Rough figures, taken from calculations and perturbed at random

2H-AlN, C on the N site paired with Si on the Al site by approximate HSE06 (remark: C_N(+5) may not be converged) → binding energy (Fermi level at the valence band's top) -1.31 eV
wurtzite GaN (space group P63mc), Mn on Ga's site next to interstitial N by approximate HSE06 → reaction energy gain for Mn_Ga(-1) + N_i(+1) → Mn_Ga–N_i(0) 1.81 eV
β-Ga2O3 (space group C2/m), F on O's site next to Hf on Ga's site by approximate HSE06 → fixed-charge binding energy for F_O(+1) + Hf_Ga(+1) → F_O–Hf_Ga(+2) -0.73 eV
monoclinic ZrO2, N on the O sublattice immediately neighbouring a vacancy left by a missing O atom by approximate HSE06 → binding energy in the neutral charge state 2.82 eV
α-Al2O3, Ge on the Al sublattice directly beside F on the O sublattice by approximate HSE06 → binding energy of the pair in charge state 0 1.46 eV
monoclinic HfO2, nitrogen at an oxygen site beside a Ba_Hf substitution by approximate HSE06 (remark: the host may rearrange around Ba_Hf–N_O(+3); the host may rearrange around Ba_Hf(0); the host may rearrange around N_O(+3)) → energy gain upon Ba_Hf(0) + N_O(+3) → Ba_Hf–N_O(+3) 2.33 eV
4H-SiC, interstitial H next to interstitial O by approximate HSE06 → binding energy (positive if they attract) (Fermi level at mid-gap) 2.43 eV
zinc-blende GaAs (space group F-43m), 1NN complex of substitutional In on the Ga site with Ga substituting for As by approximate HSE06 → binding energy associated with Ga_As(-1) + In_Ga(0) → Ga_As–In_Ga(-1) -0.02 eV
diamond cubic Si (space group Fd-3m), complex of C substituting for Si and a N atom at an interstitial site by approximate HSE06 → binding energy (positive if they attract) (between neutral defects) 0.77 eV